- Sr5Cr3O12Br (P63, No. 173): ML-r²SCAN+U in-plane (ab) hole effective mass 40 m_e